{"compound": "trigonal GeO2(10-10) deposited on hexagonal MoTe2(0001)", "method": "ML-r²SCAN+rVV10 with HSE06 band edges", "valence offset (film less substrate) [eV]": -3.70}
{"compound": "tetragonal CdSiAs2(101) deposited on cubic PbF2(110)", "method": "ML-r²SCAN+rVV10 with HSE06 band edges", "valence offset (film less substrate) [eV]": 2.75}
{"compound": "cubic CuCl(110) deposited on tetragonal HfSiO4(100)", "method": "ML-r²SCAN+rVV10 with HSE06 band edges", "valence offset (film less substrate) [eV]": 3.48}
{"compound": "tetragonal BiOBr(001) deposited on cubic CdO(100)", "method": "ML-r²SCAN+rVV10 with HSE06 band edges", "valence offset (film less substrate) [eV]": -2.26}
{"compound": "tetragonal Ba4As2O(001) deposited on monoclinic HfZrO4(001) [ferroelectric hafnia (100)]", "method": "ML-r²SCAN+rVV10 with HSE06 band edges", "valence offset (film less substrate) [eV]": 3.73}
{"compound": "tetragonal YPO4(100) deposited on trigonal ZrSe2(0001)", "method": "ML-r²SCAN+rVV10 with HSE06 band edges", "valence offset (film less substrate) [eV]": -2.73}
{"compound": "cubic Cu2O(110) deposited on orthorhombic SrHfO3(001)", "method": "ML-r²SCAN+rVV10 with HSE06 band edges", "valence offset (film less substrate) [eV]": 2.42}
{"compound": "SiO2(100) [I-42d] deposited on rhombohedral NaInSe2(10-14)", "method": "ML-r²SCAN+rVV10 with HSE06 band edges", "valence offset (film less substrate) [eV]": -3.19}
{"compound": "cubic Ar(111) deposited on monoclinic InNbO4(010), fit 2", "method": "ML-r²SCAN+rVV10 with HSE06 band edges", "valence offset (film less substrate) [eV]": -3.34}
{"compound": "cubic La2Zr2O7(110) deposited on cubic Rb2SnCl6(111)", "method": "ML-r²SCAN+rVV10 with HSE06 band edges", "valence offset (film less substrate) [eV]": 1.50}
{"compound": "cubic Bi4Ge3O12(100) deposited on cubic GaAs(110)", "method": "ML-r²SCAN+rVV10 with HSE06 band edges", "valence offset (film less substrate) [eV]": -2.41}
{"compound": "F-43m BeS(110) on C2221 Y3TaO7(100)", "method": "ML-r²SCAN+rVV10 with HSE06 band edges", "valence offset (film less substrate) [eV]": 0.40}
{"compound": "cubic AlSb(110) deposited on cubic IrAs3(100)", "method": "ML-r²SCAN+rVV10 with HSE06 band edges", "valence offset (film less substrate) [eV]": -0.96}
{"compound": "monoclinic In6S7(101) deposited on tetragonal AgAlSe2(101), fit 2", "method": "ML-r²SCAN+rVV10 with HSE06 band edges", "valence offset (film less substrate) [eV]": 0.69}
{"compound": "cubic BaZrO3(100) deposited on tetragonal BaTiO3(100)", "method": "ML-r²SCAN+rVV10 with HSE06 band edges", "valence offset (film less substrate) [eV]": -0.31}
{"compound": "I4/mmm Sr3Ti2O7(001) on I-42m Ag2BaGeS4(001)", "method": "ML-r²SCAN+rVV10 with HSE06 band edges", "valence offset (film less substrate) [eV]": -0.74}
{"compound": "orthorhombic CsS(011) deposited on cubic CeO2(111)", "method": "ML-r²SCAN+rVV10 with HSE06 band edges", "valence offset (film less substrate) [eV]": 2.31}
{"compound": "rhombohedral Sr2NI(0001) deposited on orthorhombic InVO4(112)", "method": "ML-r²SCAN+rVV10 with HSE06 band edges", "valence offset (film less substrate) [eV]": 2.57}
{"compound": "cubic SrF2(110) deposited on orthorhombic SrSnO3(010)", "method": "ML-r²SCAN+rVV10 with HSE06 band edges", "valence offset (film less substrate) [eV]": -2.75}
{"compound": "monoclinic Ga2Se3(010) deposited on trigonal AlPO4(0001)", "method": "ML-r²SCAN+rVV10 with HSE06 band edges", "valence offset (film less substrate) [eV]": 3.11}
{"compound": "tetragonal TaBO4(110) deposited on cubic SrTiO3(110), fit 2", "method": "ML-r²SCAN+rVV10 with HSE06 band edges", "valence offset (film less substrate) [eV]": -0.18}
{"compound": "hexagonal InGaO3(0001) deposited on tetragonal Ba2TiSi2O8(110), fit 2", "method": "ML-r²SCAN+rVV10 with HSE06 band edges", "valence offset (film less substrate) [eV]": -0.06}
{"compound": "trigonal ZrS2(0001) deposited on cubic SrSnO3(110)", "method": "ML-r²SCAN+rVV10 with HSE06 band edges", "valence offset (film less substrate) [eV]": 0.97}
{"compound": "trigonal Se(10-10) deposited on tetragonal AgAlS2(101)", "method": "ML-r²SCAN+rVV10 with HSE06 band edges", "valence offset (film less substrate) [eV]": 0.64}
{"compound": "cubic CaS(100) deposited on cubic C(110)", "method": "ML-r²SCAN+rVV10 with HSE06 band edges", "valence offset (film less substrate) [eV]": -0.12}
{"compound": "monoclinic Al2O3(100) deposited on tetragonal CuGaSe2(110)", "method": "ML-r²SCAN+rVV10 with HSE06 band edges", "valence offset (film less substrate) [eV]": -2.47}
{"compound": "tetragonal BiOBr(001) deposited on rhombohedral IrF3(11-20)", "method": "ML-r²SCAN+rVV10 with HSE06 band edges", "valence offset (film less substrate) [eV]": -1.72}
{"compound": "Fm-3m NaF(100) on Cmc21 BaZnF4(010)", "method": "ML-r²SCAN+rVV10 with HSE06 band edges", "valence offset (film less substrate) [eV]": 0.15}
{"compound": "orthorhombic Bi2O2S(011) deposited on cubic Ar(111)", "method": "ML-r²SCAN+rVV10 with HSE06 band edges", "valence offset (film less substrate) [eV]": 5.76}
{"compound": "Fm-3m Cs2PtCl6(110) on Pm-3m KMgF3(100)", "method": "ML-r²SCAN+rVV10 with HSE06 band edges", "valence offset (film less substrate) [eV]": 1.65}
{"compound": "cubic Cu3NbSe4(110) deposited on cubic AlAs(110)", "method": "ML-r²SCAN+rVV10 with HSE06 band edges", "valence offset (film less substrate) [eV]": -0.04}
{"compound": "rhombohedral SrCN2(01-12) deposited on orthorhombic PbZrO3(001)", "method": "ML-r²SCAN+rVV10 with HSE06 band edges", "valence offset (film less substrate) [eV]": 0.19}